These calculated values have been blurred a little, so none is exact

Mg on Hf's site next to N on O's site in HfZrO4 (Pc) (an ordered alloy) was studied in approximate HSE06, where its complex binding energy (> 0 is attractive) for Fermi level at the conduction band minimum equals -0.71 eV.

A germanium–vacancy defect pair (Ge_Ga–V_Ga) in β-Ga2O3 (No. 12) was studied in approximate HSE06 (remark: v_Ga can rearrange into a lower defect), where its complex binding energy (> 0 is attractive) for (Ge_Ga–V_Ga)^{0} from Ge_Ga^{+} + V_Ga^{-} equals 0.53 eV.

Within approximate HSE06, a titanium-for-magnesium substitution in MgO is found to have a (2+/+) charge transition level below the CBM of 3.48 eV.

Antimony hopping between interstitial positions in Si (q=+1) was studied in approximate HSE06 (remark: In r2SCAN a form with the displaced host atom further from the guest, or the host further rearranged, lies up to 0.3 eV below the lowest compact form), where its ΔEm for 3D migration equals 1.35 eV.

A hafnium–nitrogen defect pair (Hf_Al–N_O) in θ-Al2O3 (No. 12) was studied in approximate HSE06, where its complex binding energy (> 0 is attractive) for Fermi level in the middle of the gap equals 0.57 eV.

Chromium hopping between interstitial positions in hexagonal BN (q=+1, unpaired electrons: 5) was studied in approximate r²SCAN, where its 2D migration barrier in the (0 0 1) plane equals 0.12 eV.

Within approximate HSE06, V_Si-mediated Al_Si diffusion in 3C-SiC (q=-1) (remark: The program warned of excitonic_instability at the lowest form or on the highest hop, so an electronic state may not be the lowest; At the highest saddle the closed shell isn't the lowest electronic state; If the spin changes on the way, to 2 unpaired electrons, the barrier in r2SCAN could be as low as 4.79 eV; If the spin changes on the way, to 2 unpaired electrons, the barrier in HSE06 could be as low as 5.42 eV) is found to have a ΔEm for 3D migration of 6.7 eV.

A lutetium–yttrium defect pair (Lu_Hf–Y_Hf) in baddeleyite-type HfO2 was studied in approximate HSE06, where its complex binding energy (> 0 is attractive) for neutral pair from neutral constituents equals 1.07 eV.